Compound & Symmetry & Theory & Mean longitudinal polar phonon [meV] \\
\hline
caesium diuranate & C2/m, #12 & ML-r²SCAN & 46.6 \\
Ce₂ZrBeZn₂Se₈ & P2₁, #4 & ML-r²SCAN & 24.2 \\
Li₂ZnSe₂ (lithium zinc selenide) & P3m1, #156 & ML-r²SCAN & 35.1 \\
BaCaTl₂F₁₀ (barium calcium thallium fluoride) & C2/m, #12 & ML-r²SCAN & 37.8 \\
LaSc(BS₃)₂ & R3̄, #148 & ML-r²SCAN & 32.8 \\
SrP2O4 & C2 & ML-r²SCAN+rVV10 and r²SCAN & 48.7 \\
Ga₂SeS₂ & I4₁md, #109 & ML-r²SCAN+rVV10 and r²SCAN & 33.4 \\
C₁₄H₈N₂S₆Pu & P1̄, #2 & ML-r²SCAN+rVV10 and r²SCAN & 32.9 \\
Cd(C₅H₃O₂N₂)(N₃) & P4̄, #81 & ML-r²SCAN & 27.5 \\
Zn₂HfON₂ & Cmc2₁, #36 & ML-r²SCAN & 67.1 \\
Sr₄P₂O₉ & P2₁, #4 & ML-r²SCAN & 46.2 \\
La3BeIn2Se6 & Pc & ML-r²SCAN & 18.5 \\